Rough figures, taken from calculations and perturbed at random.

With approximate r2SCAN, the charge-state transition level (2−/−) referenced to the VBM for S on N's site next to S on N's site in wurtzite AlN (P63mc) (remark: at or just beyond a band edge in HSE06) is about 5.13 eV.
If approximate HSE06+SOC is used for the junction between InAlAs (In content 62.5%) and InGaP (In content 81.25%) grown on InP(001), the resulting electron barrier from the first layer into the second layer is -0.1 eV.
For an In–N defect pair (In_Sn–N_O) in alpha-SnO, approximate HSE06 gives the pair binding energy (positive = bound) for In_Sn (q = -1) + N_O (q = -1) ⇌ (In_Sn–N_O) (q = -2) as about -0.2 eV.
In the case of a C–Ga defect pair (C_O–Ga_Zr) in m-ZrO2, the metastable charge-state transition level (3+/4+) under the CBM from approximate HSE06 is 3.6 eV.
Estimated metastable charge-state transition level (0/+) referenced to the VBM for a N–O defect pair (N_As–O_As) in zinc blende GaAs (approximate r2SCAN): about 0.9 eV.
The pair binding energy (positive = bound) for N_Se (q = -1) + v_Se (q = 0) ⇌ (N_Se–v_Se) (q = -1) for a N–vacancy defect pair (N_Se–v_Se) in sphalerite ZnSe, according to approximate r2SCAN, is about 0.4 eV.
Our approximate r2SCAN+rVV10 with HSE06 band edges estimate of the electron barrier from the bottom layer into the top layer for 1L-Mo0.5W0.5Se2/1L-MoSe2 is 0.17 eV.
[approximate r2SCAN+rVV10 with HSE06 band edges] The electron barrier from the substrate into the film for the tetragonal Sr3Ti2O7(001)/monoclinic Sc2Si2O7(110) heterojunction is -2.24 eV.
Result for F_i diffusion in tetragonal ZrO2 (singly negative) (remark: With this defect the whole of the smaller supercell can distort from the tetragonal structure, and fall in r2SCAN by 0.4 eV), approximate r2SCAN level, migration energy (Em) for three-dimensional transport: 1.4 eV.
The approximate r2SCAN activation barrier for 3D migration (upper bound) for In_i diffusion in corundum Al2O3 (singly positive) is about 2.48 eV.
For Mo0.5W0.5S2 on GeSe, approximate r2SCAN+rVV10 with HSE06 band edges gives the electron barrier from the bottom layer into the top layer as -0.9 eV.
With exchange and correlation described by approximate PBE0, the charge-state transition level (3+/5+) referenced to the VBM for a N–Ta defect pair (N_O–Ta_Zr) in monoclinic ZrO2 (P21/c, No. 14) is 1.51 eV.
The approximate r2SCAN migration barrier Em in the [0 0 1] direction for Cr_i diffusion in polar orthorhombic HfO2 (triply positive, unpaired electrons: 3) is about 3.47 eV.
Next is Y on β-Ga2O3(100) (remark: this method failed its lab check), where approximate r2SCAN with HSE06 band edges puts the Schottky barrier Φp at about 4.51 eV.
